Estimates, from a fitted model

# ML-estimated heat of formation [eV/atom]; ML-estimated hardness [GPa]; ML-estimated room-temperature thermal conductivity [W/(m K)]; ML-estimated melting temperature [K]; ML-estimated Debye θ [K]
NiW2: -0.01 11 25 2296 380
Cu0.99Co0.01AsO5.5H4: -1.13 2.9 2.7 740 390
CeGeO4 (I41/amd): -2.83 9 8 1812 430
K6Mg2Co2Sn3F26: -2.93 2.0 1.6 1018 350
hexagonal Mg4Pb (#194): -0.12 1.4 24 739 230
AgMgH2C3O7: -1.41 2.5 1.6 726 360
La4In3: -0.55 2.1 1.0 1289 180
Mg5Pb3: -0.14 1.5 4.9 780 220
V2P2S7: -0.70 3.0 4.4 1122 260
AlF2 (aluminium difluoride): -3.18 4.5 4.7 688 360
Ni2FeP: -0.45 5.3 7.0 1310 360
S2FeNi: -0.54 2.2 5.8 1254 340
GeN3: 0.36 9 20 822 510
GeZr3: -0.62 8 9 2024 280
Cs2NiF6: -2.35 1.5 1.0 740 160
LiCuN: -0.17 4.6 11 1089 450